Estimates from a network trained on simulations for known or invented materials.

cubic La-Tl compound LaTl3 in #221 by ML-r2SCAN → bulk resistivity at room temperature 22.0 μΩ cm
tetragonal Hf8V2Co3Ni2Ir6 in #139 by ML-PBEsol + SOC → bulk resistivity at room temperature 47 μΩ cm
tetragonal Rh-Pt-In compound RhPtIn2 in #123 by ML-r2SCAN → bulk resistivity at room temperature 12.7 μΩ cm
rhombohedral Ca3Mg6Si6Ni7Pt5 in #160 by ML-r2SCAN → bulk resistivity at room temperature 20.9 μΩ cm
Hf4ZnC3Bi in P3 by ML-r2SCAN → bulk resistivity at room temperature 27.8 μΩ cm
tetragonal bismuth oxide Bi3O4 in #139 by ML-PBEsol → bulk resistivity at room temperature 52 μΩ cm
PtSn2 in Fm-3m by ML-r2SCAN → bulk resistivity at room temperature 12.3 μΩ cm
tetragonal Ge8Sc in #139 by ML-r2SCAN → bulk resistivity at room temperature 31.9 μΩ cm
ThSc2Tc3PPd in P63/mmc by ML-r2SCAN → bulk resistivity at room temperature 52 μΩ cm
PtBe4Sn in P-6m2 by ML-r2SCAN → bulk resistivity at room temperature 25.3 μΩ cm
tetragonal Ti-Pd-Au compound Ti6Pd7Au7 in #123 by ML-r2SCAN → bulk resistivity at room temperature 41.9 μΩ cm
Ta2Pd in I4/mcm by ML-r2SCAN → bulk resistivity at room temperature 44.9 μΩ cm
Mg9Sc6Ir2Rh3 in Cm by ML-PBEsol → bulk resistivity at room temperature 45.6 μΩ cm
orthorhombic gold chromium tin selenide AuCrSnSe3 in #63 by ML-r2SCAN → bulk resistivity at room temperature 115 μΩ cm
orthorhombic Li-Ag-Pd-Au compound Li2Ag3PdAu2 in #71 by ML-r2SCAN → bulk resistivity at room temperature 5.2 μΩ cm
Ba5Fe2Si15Ru3 in I4mm by ML-r2SCAN → bulk resistivity at room temperature 102 μΩ cm